Cu3HfO5 [P21/c] was studied in ML-r2SCAN, where its hole mass equals 5.2 m_e.

rhombohedral Ca2 Cd1 Cr1 O6 [No. 148] was studied in ML-r²SCAN+U, where its hole mass equals 2.21 m_e.

Within ML-r²SCAN+rVV10, trigonal Cd1 O6 Pd1 Te1 [No. 163] is found to have a hole mass of 3.4 m_e.

Within ML-r2SCAN, monoclinic As2 K2 O8 Th1 [No. 14] is found to have a hole mass of 18.4 m_e.

orthorhombic F1 O4 Sc3 [No. 63] was studied in ML-r2SCAN, where its hole mass equals 2.07 m_e.

Within ML-r2SCAN, tetragonal K1 O4 Tl1 U1 [No. 107] is found to have a hole mass of 2.10 m_e.

monoclinic Au1 Cl3 Cs4 I10 Zr2 [No. 15] was studied in ML-r²SCAN+rVV10, where its hole mass equals 1.73 m_e.

K3NbTe2S2 [Fmm2] was studied in ML-r²SCAN+rVV10, where its hole mass equals 0.91 m_e.

monoclinic Cs2 Se3 U1 [No. 12] was studied in ML-r²SCAN+rVV10, where its hole mass equals 7.9 m_e.

Within ML-r²SCAN+rVV10, orthorhombic Ba1 S3 Te1 [No. 62] is found to have a hole mass of 1.21 m_e.

Within ML-r2SCAN, tetragonal Al1 Cu1 Ge1 Te4 [No. 82] is found to have a hole mass of 0.46 m_e.

triclinic Cs1 Hf4 N13 Ta2 Zr3 [No. 2] was studied in ML-r2SCAN, where its hole mass equals 1.44 m_e.